Machine-learning estimates for known or invented materials.

According to ML-r2SCAN, MgMo₂Rh₃ [P6₃22, #182] has a resistivity at 300 K of 28 μΩ cm.
According to ML-r2SCAN, DyIrSn [I4/mmm, #139] has a resistivity at 300 K of 49 μΩ cm.
According to ML-PBEsol + SOC, Sn3TaC4 [Pm-3m] has a resistivity at 300 K of 25 μΩ cm.
At the ML-r2SCAN level, Hf₂Si₃ [Pmmn, #59] shows a resistivity at 300 K of 20 μΩ cm.
At the ML-PBEsol level, GeTi₃ [I4̄, #82] shows a resistivity at 300 K of 221 μΩ cm.
According to ML-r2SCAN, C₅HfTi₅ [R3, #146] has a resistivity at 300 K of 29 μΩ cm.
According to ML-PBEsol + SOC, Au₃NbTi₄ [P4/mmm, #123] has a resistivity at 300 K of 51 μΩ cm.
At the ML-r2SCAN level, Ge₂Hf₃NiSc₃ [P4/mmm, #123] shows a resistivity at 300 K of 83 μΩ cm.